Estimates for ideal, clean interfaces

## Fm-3m Al(100) on Fm-3m PbS(100)
surrogate r2SCAN+rVV10 results
remark: this method failed a lab check: work of separation
work of interfacial separation: 0.8 J m-2

## RbHoO2(0001) (R-3m) with a NaO(0001) (P-62m) overlayer
surrogate r2SCAN+rVV10 results
work of interfacial separation: 0.3 J m-2

## CuI(110) (F-43m) with a Ti3InN(100) (Pm-3m) overlayer
surrogate r2SCAN+rVV10 results
remark: this method failed a lab check: work of separation
work of interfacial separation: 1.4 J m-2

## K2O(110) (Fm-3m) with a ThGe(100) (Fm-3m) overlayer
surrogate r2SCAN+rVV10 results
remark: this method failed a lab check: work of separation
work of interfacial separation: 1.5 J m-2